Estimates, from a fitted model

ML-estimated Debye temperature [K]:
Mo5Si1.91P1.09: 444
La2VGe10C3: 346
Co0.94Pd0.06Ge2: 389
Lu0.3Br0.7MnSi: 289
HfNbY intermetallic: 212
barium strontium silicide (Ba0.3Sr0.7Si2): 356
EuGa3 intermetallic: 254
Hf2Al3SbRh2Au: 263